# Surrogate-model predictions for materials that may not exist (not calculations)

ML-DFT (r2SCAN) run on MgRu2Pt9 in P4/mmm finished: permittivity at 633 nm (ε1) = -19
ML-r²SCAN+rVV10 run on Cs1 Fe1 Se3 U1 in #63 finished: lowest plasma frequency = 0.4 eV
ML-hybrid DFT (HSE06) run on Ca1 N2 Sr2 in #164 finished: refractive index = 2.3
ML-DFT (r2SCAN) run on Ga3 Sr2 Tc2 in #12 finished: interband ε2 (2 eV) = 15